Predictions of a model fitted to DFT for known or invented materials:

## trigonal Sr$_2$MnB$_6$O$_{12}$ in P3m1, No. 156, neutral oxygen vacancy, O-rich limit
ML-r2SCAN+U results
energy of formation: 6.0 eV

## monoclinic Ca$_3$GaAl$_3$ in C2/m, No. 12, neutral aluminum vacancy, Al-rich limit
ML-r²SCAN results
energy of formation: 1.2 eV

## monoclinic SnSi$_{23}$O$_{48}$ in C2/m, No. 12, neutral oxygen vacancy, O-rich limit
ML-HSE results
energy of formation: 3.8 eV

## monoclinic Sc$_3$Te$_4$ in C2/m, No. 12, neutral scandium vacancy, Sc-rich limit
ML-r2SCAN+rVV10 results
energy of formation: 1.9 eV

## triclinic Ba$_2$CuZn$_3$Al$_4$ in P$\bar{1}$, No. 2, neutral copper vacancy, Cu-rich limit
ML-r²SCAN results
energy of formation: 0.8 eV

## triclinic Ge$_2$TcSi$_{21}$O$_{48}$ in P1, No. 1, neutral silicon vacancy, Si-rich limit
ML-r²SCAN results
energy of formation: 10.6 eV

## tetragonal Al$_2$InSiAs$_3$ in I$\bar{4}$2d, No. 122, neutral indium vacancy, In-rich limit
ML-r2SCAN+rVV10 results
energy of formation: 3.1 eV

## monoclinic Cr$_5$Ge$_3$ in C2/c, No. 15, neutral germanium vacancy, Ge-rich limit
ML-r²SCAN results
energy of formation: 1.1 eV

## monoclinic Sc$_5$HfAs$_6$ in C2/m, No. 12, neutral arsenic vacancy, As-rich limit
ML-r²SCAN results
energy of formation: 3.9 eV

## monoclinic La$_4$PNSe$_2$ in P2/m, No. 10, neutral nitrogen vacancy, N-rich limit
ML-r²SCAN results
energy of formation: 3.8 eV

## Ni11Sn5 in Pm-3m, neutral Sn vacancy, Sn-rich
ML-r²SCAN results
energy of formation: 1.8 eV

## MoReSi2 in P4mm, neutral Si vacancy, Si-rich
ML-r²SCAN results
energy of formation: 2.7 eV

## hexagonal Sr$_3$AsN in P6$_3$/mmc, No. 194, neutral nitrogen vacancy, N-rich limit
ML-r²SCAN results
energy of formation: 2.8 eV

## triclinic Na$_2$Mo$_2$S$_3$ in P$\bar{1}$, No. 2, neutral sodium vacancy, Na-rich limit
ML-r2SCAN+rVV10 results
energy of formation: 1.6 eV

## cubic Fr$_6$NbAs$_3$O in P2$_1$3, No. 198, neutral oxygen vacancy, O-rich limit
ML-r2SCAN+rVV10 results
energy of formation: 5.8 eV

## orthorhombic Mn$_2$Se in Pbcn, No. 60, neutral selenium vacancy, Se-rich limit
ML-r²SCAN results
energy of formation: 2.7 eV

## orthorhombic Ba$_3$B$_{17}$O$_4$ in Pmn2$_1$, No. 31, neutral oxygen vacancy, O-rich limit
ML-r2SCAN+U results
energy of formation: 6.1 eV

## monoclinic Co$_4$ZnGa$_{11}$ in P2/m, No. 10, neutral gallium vacancy, Ga-rich limit
ML-r²SCAN results
energy of formation: 1.2 eV

## monoclinic Ga$_2$Si$_3$Se$_2$O$_6$ in P2$_1$/c, No. 14, neutral oxygen vacancy, O-rich limit
ML-r²SCAN results
energy of formation: 5.1 eV

## tetragonal Tl$_{10}$Hg$_3$Br$_{16}$ in I4/m, No. 87, neutral thallium vacancy, Tl-rich limit
ML-r2SCAN+rVV10 results
energy of formation: 2.4 eV

## AlAs in F-43m, neutral As vacancy, As-rich
ML-r²SCAN results
energy of formation: 4.7 eV

## trigonal BaLuIO$_6$ in P312, No. 149, neutral oxygen vacancy, O-rich limit
ML-r²SCAN results
energy of formation: 2.2 eV

## cubic AgSe$_2$ in Pa$\bar{3}$, No. 205, neutral silver vacancy, Ag-rich limit
ML-r2SCAN+rVV10 results
energy of formation: 0.8 eV

## CaCd3Se4 in I-42m, neutral Cd vacancy, Cd-rich
ML-r2SCAN+rVV10 results
energy of formation: 3.9 eV

## monoclinic YP$_3$O$_9$ in P2$_1$/m, No. 11, neutral oxygen vacancy, O-rich limit
ML-r²SCAN results
energy of formation: 4.0 eV

## orthorhombic SrV$_2$Se$_6$ in Pnma, No. 62, neutral vanadium vacancy, V-rich limit
ML-r²SCAN results
energy of formation: 3.5 eV

## EuAlTlSi2O8 in P-3, neutral Al vacancy, Al-rich
ML-r2SCAN+rVV10 results
energy of formation: 8.7 eV

## monoclinic ordered Sc$_{0.125}$Al$_{0.875}$N in Cm, No. 8, neutral nitrogen vacancy, N-rich limit
ML-r²SCAN results
energy of formation: 5.4 eV

## hexagonal Mn$_4$MgGeC$_2$ in P$\bar{6}$m2, No. 187, neutral manganese vacancy, Mn-rich limit
ML-r²SCAN results
energy of formation: 1.5 eV

## Pt5SnSb in P4/mmm, neutral Pt vacancy, Pt-rich
ML-r²SCAN results
energy of formation: 0.1 eV

## tetragonal Lu$_2$Mg in I4/mcm, No. 140, neutral lutetium vacancy, Lu-rich limit
ML-r²SCAN results
energy of formation: 2.0 eV

## orthorhombic Ge$_2$WO$_7$ in C222$_1$, No. 20, neutral oxygen vacancy, O-rich limit
ML-r²SCAN results
energy of formation: 2.7 eV